Surrogate-model predictions

- h-BN, Cu_B-Si_B pair: estimated HSE06 (remark: shallow levels aren't counted) energy of the 0/-1 transition below the conduction band bottom 3.34 eV
- zinc-blende SiGe (space group F-43m), complex of Hf at a Ge site and a Fe interstitial, an ordered alloy: ML-predicted HSE06 (remark: shallow levels aren't counted) ε(+1/0) referenced to the valence band edge 0.56 eV
- In2O3, Mn_In–V_In pair carrying total charge -2, bixbyite: surrogate HSE06 activation energy for migration 2.19 eV
- alpha-Al2O3 (space group R-3c), complex of substitutional Sb on the Al sublattice and Zr substituting for Al: ML-HSE06 (remark: shallow levels aren't counted) (+3/+1) level measured from the valence band maximum 3.82 eV
- wurtzite GaN, nearest-neighbor pair of a Zn_Ga substitution and Mn substituting for Ga: ML-HSE06 complex binding energy for total charge -1 0.2 eV
- zincite (ZnO), F replacing an O atom next to a Ni interstitial: ML-predicted HSE06 (remark: shallow levels aren't counted) transition level above valence band (+2/+1) 1.58 eV
- ceria (CeO2) (space group Fm-3m), Ca on Ce's site next to interstitial vanadium (V, which isn't a vacancy): ML-predicted HSE06 hybrid DFT E$_{bind}$ for ($\mathrm{Ca_{Ce}}$-$\mathrm{vanadium_{i}}$)$^{1+}$ from $\mathrm{Ca_{Ce}}^{2-}$ + $\mathrm{vanadium_{i}}^{3+}$ (positive if bound) 1.56 eV
- sinoite (Si2N2O), substitutional C on the N site as a nearest neighbour of the Cl-on-N substitution: ML-estimated HSE06 (remark: shallow levels aren't counted) ε(+1/-1) − E_V 4.41 eV
- diamond (C), S on C's site next to interstitial Na: ML-predicted HSE06 binding energy of the +3 complex -2.32 eV
- 4H-SiC (space group P63mc), Ba on C's site next to vanadium (V, which isn't a vacancy) on Si's site: ML-HSE06 (remark: shallow levels aren't counted) transition level below conduction band (-1/-2) 0.49 eV
- GeO2 (space group P42/mnm), migration of interstitial Mn, rutile, charge +1: ML-predicted HSE06 rate-limiting migration barrier 0.76 eV
- cubic GaAs, Cu on the Ga site paired with Mo on the Ga site: estimated HSE06 (remark: shallow levels aren't counted) -1/-2 thermodynamic level (from VBM) 1.27 eV
- bulk 2H-WSe2, La occupying one W site paired with P substituting for Se at nearest-neighbour distance: surrogate HSE06 stabilization energy of the pair in La_W(+1) + P_Se(0) → La_W–P_Se(+1) 0.88 eV
- hexagonal La2O3 (space group P-3m1), Ag_La-Ge_La pair: ML-HSE06 binding energy (positive if they attract) (Ag_La(0) + Ge_La(+1) → Ag_La–Ge_La(+1)) 0.55 eV
- MoS2 (space group P63/mmc), interstitial Ga atoms in the +3 charge state, bulk 2H: ML-predicted r2SCAN rate-limiting migration barrier 1.14 eV
- zinc-blende BAs, arsenic on the boron site paired with lithium in place of one boron atom: ML-estimated HSE06 binding energy of the -1 complex 0.97 eV